Estimates, from a fitted model

# ML-estimated band gap [eV]; ML-estimated atomic volume Ω [Å³]; ML-estimated rigidity modulus [GPa]; ML-estimated Debye temperature [K]
BaB1.8As0.2S4 = 3.12 21.6 16.7 263
La2OI4 = 3.81 34.8 12.4 137
Te(SO3)2 = 3.77 15.26 13.4 240
Cu2Sn0.52Si0.48N3 = 1.16 11.39 62 439
Zr1.9Ti0.1SN2 = 2.70 14.33 83 507
Zn3GePtSe7 = 1.62 23.3 22.7 227
Cd0.9Zn0.1Se = 1.78 27.5 16.6 189
Ga1.17Cu0.83Se2.1 = 1.58 22.1 29.2 261
AlBiWO6 = 3.36 12.27 65 401
TaNbHo2O8 = 4.63 12.23 74 424
TlInI4 = 2.76 42.3 6.2 99.0
Ga0.9Sb1.1Te0.003 = 0.60 28.7 31.0 262
Ge0.4Si0.6O2 = 7.09 12.73 38.5 480
Ba2PbSe4 = 1.13 32.1 15.2 162
La5P2Cl3O9 = 5.18 16.96 34.9 326
LuPH2O5 = 7.21 10.05 42.7 424
Cs3.5Li0.5HgSe4HO0.5 = 1.69 32.8 7.5 125
Gd2Sn2S2O5 = 2.80 16.08 60 370
K3DyHo2Cl12 = 6.15 28.9 9.2 185
LiPr3(FO2)2 = 5.09 14.16 52 370
BaCoTeO = 1.16 23.7 23.7 211
AgBaBe2N9P4 = 4.22 11.25 89 634
Sc1.8La0.2O3 = 5.90 12.05 88 638
BaBNO = 4.03 14.97 23.3 271
Cs2Ga1.6Al0.4S5 = 3.23 29.4 10.8 184
Zn0.95Sn0.05S = 3.31 20.2 31.0 335
Ti2O(SbO4)2 = 3.45 11.21 99 600
Dy3AlS6 = 2.92 22.3 33.8 295
Sc6W10O39 = 4.49 18.04 23.7 288
Cs4W3C14O18 = 2.75 16.26 14.1 233
K2CdGa4Se8 = 2.43 27.3 13.7 189
KNdZnSe3 = 2.48 28.2 16.8 197